In$_{x}$Ga$_{1-x}$Sb (x = 0.25)–AlAs$_{1-x}$Sb$_{x}$ (x = 0.3125) heterointerface on a (001) InAs substrate by ML-HSE06+SOC (remark: this method failed a lab check) → conduction band offset E$_{c}$(AlAs$_{0.6875}$Sb$_{0.3125}$) − E$_{c}$(In$_{0.25}$Ga$_{0.75}$Sb) 0.1 eV
Ba5PdAu2N (Cmc21), (010) surface by ML-DFT-r2SCAN → specific surface energy 0.3 J/m²
triclinic ordered Li$_{5}$ScAl$_{1.5}$Ga$_{0.5}$Te$_{3}$S$_{4}$ (P-1, triclinic) by ML-DFT-r2SCAN → mean κ$_{lat}$ at 300 K with no phonon–isotope scattering (r2SCAN phonon BTE) 2.1 W m-1 K-1
CsPdZrTe3 (P21/c) by ML-DFT-r2SCAN → estimated band-gap energy 0.0 eV